Surrogate-model predictions

When Mn on W's site next to interstitial C in 2H-WS2 (P63/mmc) is calculated with ML-estimated HSE, the pair binding energy (positive means attraction) for Mn<sub>W</sub><sup>-1</sup> + C<sub>i</sub><sup>0</sup> ⇌ (Mn<sub>W</sub>–C<sub>i</sub>)<sup>-1</sup> is 0.88 eV.
When K<sub>Hf</sub>–N<sub>O</sub> in monoclinic HfO<sub>2</sub> is calculated with ML-HSE, the pair binding energy (positive means attraction) for E<sub>F</sub> at the CBM is -1.11 eV.
We ran ML-predicted HSE on Nb on Si's site next to interstitial O in diamond cubic Si (Fd-3m) and found that its pair binding energy (positive means attraction) for Nb<sub>Si</sub><sup>0</sup> + O<sub>i</sub><sup>0</sup> ⇌ (Nb<sub>Si</sub>–O<sub>i</sub>)<sup>0</sup> is 0.28 eV.
We ran estimated HSE on N on O's site next to Si on La's site in hexagonal La2O3 (P-3m1) and found that its pair binding energy (positive means attraction) for neutral defects is 3.03 eV.
We ran estimated HSE on Ba<sub>Si</sub>–C<sub>O</sub> in alpha-quartz SiO<sub>2</sub> (P3<sub>2</sub>21, #154) and found that its pair binding energy (positive means attraction) for Ba<sub>Si</sub><sup>0</sup> + C<sub>O</sub><sup>+1</sup> ⇌ (Ba<sub>Si</sub>–C<sub>O</sub>)<sup>+1</sup> is 7.17 eV.
When Hf<sub>Sn</sub>–Na<sub>Sn</sub> in rutile SnO<sub>2</sub> (P4<sub>2</sub>/mnm, #136) is calculated with ML-predicted HSE, the pair binding energy (positive means attraction) for neutral defects is 0.78 eV.
When Ti on Ga's site next to a vacancy of As in CuAu-I ordered InGaAs2 (P-4m2) (an ordered alloy) is calculated with ML-predicted HSE, the pair binding energy (positive means attraction) for E<sub>F</sub> at the VBM is -0.22 eV.
When P<sub>O</sub>–Cl<sub>i</sub> in m-ZrO<sub>2</sub> is calculated with surrogate HSE, the pair binding energy (positive means attraction) for E<sub>F</sub> at midgap is 1.27 eV.
We ran surrogate HSE on Mg on Si's site next to Na on Si's site in beta-Si3N4 (P63/m) and found that its pair binding energy (positive means attraction) for neutral defects is 1.97 eV.
We ran ML-estimated HSE on Sn<sub>C</sub>–K<sub>i</sub> in C (Fd-3m, #227) and found that its pair binding energy (positive means attraction) for E<sub>F</sub> at the CBM is 0.3 eV.
When Si<sub>Ga</sub>–Y<sub>In</sub> in ZnGaInO<sub>4</sub> (P2/m, #10) (an ordered alloy) is calculated with ML-estimated HSE, the pair binding energy (positive means attraction) for E<sub>F</sub> at midgap is 0.11 eV.
We ran ML-predicted HSE on Ge<sub>Ti</sub>–Cr<sub>i</sub> in rutile (TiO<sub>2</sub>) and found that its pair binding energy (positive means attraction) for Fermi level at the host's own trapped hole's level is 0.18 eV.
When C on Zr's site next to Sr on Hf's site in HfZrO4 (Pc) (an ordered alloy) is calculated with ML-predicted HSE, the pair binding energy (positive means attraction) for C<sub>Zr</sub><sup>+1</sup> + Sr<sub>Hf</sub><sup>0</sup> ⇌ (C<sub>Zr</sub>–Sr<sub>Hf</sub>)<sup>+1</sup> is 1.78 eV.
When Ge<sub>Ga</sub>–Mn<sub>Ga</sub> in wurtzite GaN is calculated with ML-HSE, the pair binding energy (positive means attraction) for Ge<sub>Ga</sub><sup>+1</sup> + Mn<sub>Ga</sub><sup>+1</sup> ⇌ (Ge<sub>Ga</sub>–Mn<sub>Ga</sub>)<sup>+2</sup> is -0.35 eV.
We ran estimated HSE on Ga on Hf's site next to Sr on Si's site in HfSiO4 (I41/amd) and found that its pair binding energy (positive means attraction) for Ga<sub>Hf</sub><sup>-1</sup> + Sr<sub>Si</sub><sup>+2</sup> ⇌ (Ga<sub>Hf</sub>–Sr<sub>Si</sub>)<sup>+1</sup> is 2.08 eV.
When La<sub>Mg</sub>–Sc<sub>Mg</sub> in rock-salt MgO is calculated with ML-estimated HSE, the pair binding energy (positive means attraction) for La<sub>Mg</sub><sup>+1</sup> + Sc<sub>Mg</sub><sup>0</sup> + e⁻ ⇌ (La<sub>Mg</sub>–Sc<sub>Mg</sub>)<sup>0</sup> is 0.62 eV.
When Mg<sub>Zn</sub>–Mg<sub>Zn</sub> in ZnTe (F-43m, #216) is calculated with estimated HSE, the pair binding energy (positive means attraction) for neutral defects is 0.06 eV.
When Ga<sub>P</sub>–Ta<sub>In</sub> in zinc-blende InP (F-43m, #216) is calculated with ML-predicted HSE, the pair binding energy (positive means attraction) for Ga<sub>P</sub><sup>-1</sup> + Ta<sub>In</sub><sup>+1</sup> ⇌ (Ga<sub>P</sub>–Ta<sub>In</sub>)<sup>0</sup> is 1.65 eV.
We ran estimated HSE on Ca<sub>Al</sub>–Zn<sub>Al</sub> in alpha-Al<sub>2</sub>O<sub>3</sub> and found that its pair binding energy (positive means attraction) for Ca<sub>Al</sub><sup>-1</sup> + Zn<sub>Al</sub><sup>-1</sup> ⇌ (Ca<sub>Al</sub>–Zn<sub>Al</sub>)<sup>-2</sup> is -0.44 eV.
We ran ML-predicted HSE on Na<sub>In</sub>–Ta<sub>In</sub> in bixbyite In<sub>2</sub>O<sub>3</sub> and found that its pair binding energy (positive means attraction) for Na<sub>In</sub><sup>-1</sup> + Ta<sub>In</sub><sup>+2</sup> ⇌ (Na<sub>In</sub>–Ta<sub>In</sub>)<sup>+1</sup> is 1.25 eV.
When Cl on S's site next to interstitial F in 2H-MoS2 (P63/mmc) is calculated with ML-HSE, the pair binding energy (positive means attraction) for E<sub>F</sub> at midgap is 0.73 eV.
When Ca<sub>Al</sub>–Na<sub>i</sub> in w-AlN is calculated with ML-predicted HSE, the pair binding energy (positive means attraction) for Ca<sub>Al</sub><sup>-1</sup> + Na<sub>i</sub><sup>+1</sup> ⇌ (Ca<sub>Al</sub>–Na<sub>i</sub>)<sup>0</sup> is 0.79 eV.
When C on O's site next to a vacancy of Zn in wurtzite ZnO (P63mc) is calculated with ML-estimated HSE, the pair binding energy (positive means attraction) for C<sub>O</sub><sup>0</sup> + V<sub>Zn</sub><sup>0</sup> ⇌ (C<sub>O</sub>–V<sub>Zn</sub>)<sup>0</sup> is 3.59 eV.
We ran estimated HSE on Sn<sub>Ge</sub>–Cu<sub>i</sub> in diamond-cubic Ge and found that its pair binding energy (positive means attraction) for Sn<sub>Ge</sub><sup>0</sup> + Cu<sub>i</sub><sup>+1</sup> ⇌ (Sn<sub>Ge</sub>–Cu<sub>i</sub>)<sup>+1</sup> is 0 eV.
We ran ML-HSE on Mn<sub>Ge</sub>–V<sub>Ge</sub> in rutile GeO<sub>2</sub> (P4<sub>2</sub>/mnm, #136) and found that its pair binding energy (positive means attraction) for Mn<sub>Ge</sub><sup>0</sup> + V<sub>Ge</sub><sup>-1</sup> ⇌ (Mn<sub>Ge</sub>–V<sub>Ge</sub>)<sup>-1</sup> is 1.51 eV.
When F<sub>O</sub>–Ti<sub>Sn</sub> in α-SnO is calculated with estimated HSE, the pair binding energy (positive means attraction) for E<sub>F</sub> at the CBM is 0.01 eV.
We ran estimated HSE on B on C's site next to Be on Si's site in 3C-SiC (F-43m) and found that its pair binding energy (positive means attraction) for B<sub>C</sub><sup>+1</sup> + Be<sub>Si</sub><sup>0</sup> + 2 h⁺ ⇌ (B<sub>C</sub>–Be<sub>Si</sub>)<sup>+3</sup> is 2.69 eV.
We ran ML-estimated HSE on Si on Ga's site next to interstitial C in zinc-blende GaAs (F-43m) and found that its pair binding energy (positive means attraction) for E<sub>F</sub> at the CBM is 0.98 eV.
When Ga on B's site next to Ga on N's site in h-BN (P63/mmc) is calculated with estimated HSE, the pair binding energy (positive means attraction) for Ga<sub>B</sub><sup>0</sup> + Ga<sub>N</sub><sup>-2</sup> ⇌ (Ga<sub>B</sub>–Ga<sub>N</sub>)<sup>-2</sup> is 1.26 eV.
We ran estimated HSE on Ga<sub>Y</sub>–V<sub>O</sub> in C-type Y<sub>2</sub>O<sub>3</sub> and found that its pair binding energy (positive means attraction) for Ga<sub>Y</sub><sup>0</sup> + V<sub>O</sub><sup>+1</sup> ⇌ (Ga<sub>Y</sub>–V<sub>O</sub>)<sup>+1</sup> is 0.73 eV.
When C<sub>As</sub>–Nb<sub>B</sub> in cubic BAs is calculated with ML-estimated HSE, the pair binding energy (positive means attraction) for C<sub>As</sub><sup>-1</sup> + Nb<sub>B</sub><sup>+1</sup> ⇌ (C<sub>As</sub>–Nb<sub>B</sub>)<sup>0</sup> is 1.24 eV.
When Sc<sub>Zr</sub>–V<sub>O</sub> in zircon-type ZrSiO<sub>4</sub> is calculated with ML-estimated HSE, the pair binding energy (positive means attraction) for Sc<sub>Zr</sub><sup>-1</sup> + V<sub>O</sub><sup>0</sup> ⇌ (Sc<sub>Zr</sub>–V<sub>O</sub>)<sup>-1</sup> is 0.1 eV.